monoclinic U2LaNa3Ge2Se12S2 (space group C2/c, monoclinic) was studied in ML-DFT (r2SCAN), where its electronic permittivity by r2SCAN equals 6.65.
Within ML-DFT (r2SCAN), rhombohedral CdNd3PS5 (space group R3c, rhombohedral) is found to have an electronic permittivity by r2SCAN of 7.75.
Within ML-DFT (r2SCAN), Li2TeO3 (space group C2/c) is found to have a hole mass of 3.18 m_e.
amorphous Hf82Mg18 oxide was studied in ML-r2SCAN+rVV10 (remark: a learned potential made the glass), where its density equals 8.77 g/cm³.
the (100) tetragonal InZrHf surface (space group I4mm, tetragonal) was studied in ML-DFT (r2SCAN), where its work function equals 3.63 eV.
SiSrON glass (24.1 at.% Si, 17.4 at.% Sr, 44.5 at.% O and 14 at.% N) was studied in an ML model of a learned potential, where its density equals 3.51 g/cm³.
A vacant selenium site (Va_Se) in orthorhombic LaNSe (space group Pnma, orthorhombic) was studied in ML-r2SCAN with HSE06 band edges (remark: further charges may be stable), where its transition level above valence band (+1/0) equals 1.46 eV.
Within ML-r2SCAN+rVV10, lutetium hafnium silicon aluminum oxide glass (Lu0.43Hf0.26Si0.16Al0.15O1.71) (remark: a learned potential made the glass) is found to have a Young's modulus of 120 GPa.